formula, symmetry, system, method, ΔE for site exchange of a nearby atom pair [eV]
BaTiO3 (barium titanate), "Pm-3m, No. 221", "single Ba ↔ Ti site swap, charge: 0", ML-r2SCAN, 8.1